Surrogate-model predictions for real and hypothetical materials (not first-principles results):

ML-r2SCAN+rVV10 predicts that a dilute Pt impurity in P (Cmce) has a solution enthalpy referenced to the pure solute element of 0.40 eV.
ML-r2SCAN gives LuAl3(LaO3)4 (C2/c) (at 300 K) an isotopically pure lattice thermal conductivity of 3.6 W m⁻¹ K⁻¹.
ML-r2SCAN with hybrid band edges predicts that the amorphous Ta₀.₆Ge₀.₄O₂.₃/1L-MoTe₂ heterojunction (remark: a learned potential made the glass; this method failed a lab check) has a conduction-band offset ΔE_c (Ta₀.₆Ge₀.₄O₂.₃ relative to MoTe₂) of 0.65 eV.
ML-HSE06 predicts that Zr₂Te₃ (C2/c) has a predicted energy band gap of 0.00 eV.
ML-r2SCAN+rVV10 with HSE06 band edges gives the 1L-SnS/Zn(0001) interface (remark: this method failed a lab check) an E_c − E_F at the interface of 0.89 eV.
ML-r2SCAN predicts that Sc₁₂Ge₁₂IrRh₇ (P1) has a plasma frequency ω_p of 2.02 eV.
ML-r2SCAN+rVV10 predicts that a (001)-oriented SrW₃Ag₆ surface (C2/m) has an E_surf of 0.92 J/m^2.
ML-HSE06 predicts that TbBO₃ (P2₁) (remark: 4f levels left out) has a predicted energy band gap of 6.80 eV.